Formula, Space group, Theory, Mean electron mass [m_e]
Ba2GaO3F, P4/nmm, ML-r2SCAN, 0.44
Ge8H11N4NaO8, P-1, ML-r²SCAN+rVV10, 1.17